A machine-learned model estimated all of the following values to approximate the stated functional; they are not calculations or measurements. Some random noise has been added.

Property: work of separation after relaxation; system: Y(0001) on β-YF3-type YF$_{3}$(010) with 2/3 ML of B trapped beneath the film (remark: this method failed a lab check: a work of adhesion's change between two substrates); ML-predicted r²SCAN+rVV10 value: about 0.95 J/m2.
Modelling the Sc_i defect placed at the LaB$_{6}$ (relaxed from COD 2104747)-on-Si(001) interface (remark: an idealized interface) with ML-predicted r2SCAN, one finds that the segregation energy (best interface site versus semiconductor bulk, negative values favour pile-up) is -2.1 eV.
Q: What is the ML-predicted r2SCAN bulk-to-interface segregation energy for the Ni_i defect located at the Si(110)/Re boundary (remark: an idealized interface)? A: about -1.26 eV.
Checked the ML-predicted HSE06 pairwise binding energy for Br at a site normally held by S adjacent to substitutional Zr on the Mo site in 1L MoS$_{2}$ (remark: all defects neutral) and got 2.2 eV.
For vanadium in an interstitial position neighboring ruthenium substituting for yttrium in cubic Y2O3 (Ia-3), we find the ML-predicted HSE06 pairing energy for neutral defects (positive means attraction) to be 4.0 eV.
If ML-predicted HSE06 is used for a Li–Te defect pair (Liᵢ–Te_Ge) in germanium (Ge), the resulting pairing energy for neutral pair from neutral constituents (energy released on pairing) is about 0.23 eV.
ML-predicted HSE06 predicts the association energy for neutral defects (energy cost of separating the pair) for interstitial Ru adjacent to interstitial vanadium in gallium phosphide to be about 1.8 eV.
The value we adopt for the ML-predicted r2SCAN dopant segregation energy (best interface site relative to the semiconductor interior, negative if the interface is preferred) of the Te-on-Si substitution at the interface of Si(110) with an overlayer of Ti$_{2}$Cu$_{3}$ (remark: an idealized interface) is -2.3 eV.
For an overlayer of Au(001) on spinel-type MgGa$_{2}$O$_{4}$(001) with 2.9 F atoms per square nanometre at the buried interface (remark: not checked against measurements), we find the ML-predicted r2SCAN relaxed work of adhesion to be 0.5 J/m2.
ML-predicted HSE06 predicts the overall cluster binding energy (all species neutral, positive when more stable than the fully separated parts) for the vacancy-dopant cluster NS2V in α-germanium to be about 6.6 eV.
For Al-terminated 211 MAX-type Ti$_{2}$AlC(0001) coated with Ag(001), with Cl at an areal density of 10.3 nm^-2 at the boundary (remark: this method has passed no lab check, and failed one on pairs that react), the relaxed work of separation expected from ML-predicted r²SCAN+rVV10 is 0.4 J/m2.
The value we adopt for the ML-predicted r2SCAN dopant segregation energy (positive if the dopant prefers the semiconductor interior to every interface site) of interstitial Ti at the plane of contact between Mo and SiGe(001) (remark: an idealized interface) is -1.9 eV.
At the ML-predicted r²SCAN+rVV10 level, the work of separation for an overlayer of W(110) on Ti-terminated Mn5Si3-type Ti$_{5}$Si$_{3}$(0001) with Zr at 2.1 atoms per nm² at the buried interface (remark: this method has passed no lab check, and failed one on pairs that react) is 3.6 J/m2.
